Formula	Space group	Theory	Remark	Highest zone-center phonon frequency [cm⁻¹]
bismuth indium zirconium oxide (BiInZrO5)	C2/c, No. 15	ML-DFT-r2SCAN	without LO-TO splitting	709